Estimates for ideal, clean interfaces

formula  method  remark  work of separation [J/m²]
Im-3m Fe(110) on a Fm-3m Ir(100) substrate  ML-estimated r2SCAN+rVV10  -  5.68
Pm-3n Nb3Au(111) on P42/nmc ZrO2(101)  ML-estimated r2SCAN+rVV10  this method failed a lab check: work of separation  2.24
Pm-3m FeNi3(100) on Immm Nb3B4(001)  ML-estimated r2SCAN+rVV10  -  4.62
P-3m1 SrMg2N2(10-11) on a Fm-3m YN(100) substrate  ML-estimated r2SCAN+rVV10  -  1.34
P63/mmc Co(0001) on a R-3m Sr3V2O8(0001) substrate  ML-estimated r2SCAN+rVV10  this method failed a lab check: work of separation  0.59
P21/c Sr2B2O5(101) on a Cmc21 Si2N2O(110) substrate  ML-estimated r2SCAN+rVV10  -  1.73
Fm-3m ThO2(111) on Cmce P(010)  ML-estimated r2SCAN+rVV10  -  0.37
Pm-3m LaCd(111) on an I4/mmm Gd2BiO2(001) substrate  ML-estimated r2SCAN+rVV10  -  2.41
F-43m GaSb(100) on Imma Zn2SnO4(001) [spinel (100)]  ML-estimated r2SCAN+rVV10  -  1.48
Fm-3m Ag(100) on P63/mmc La(0001)  ML-estimated r2SCAN+rVV10  -  2.08
Fm-3m K2Pt(110) on F-43m CuI(110)  ML-estimated r2SCAN+rVV10  -  0.67
Fm-3m Rh(100) on a F-43m SiGe(110) substrate  ML-estimated r2SCAN+rVV10  this method failed a lab check: work of separation  4.88
Pm-3m TmTl(110) on a Fm-3m YH2(111) substrate  ML-estimated r2SCAN+rVV10  -  1.49
Fm-3m InTe(111) on a P6/mmm YCu5(0001) substrate  ML-estimated r2SCAN+rVV10  -  1.82
P63/mmc Re(10-11) on a C2221 Y3TaO7(110) substrate  ML-estimated r2SCAN+rVV10  this method failed a lab check: work of separation  2.03
P4/mbm Nb3Si2(110) on an I4/mmm In(110) substrate  ML-estimated r2SCAN+rVV10  -  2.71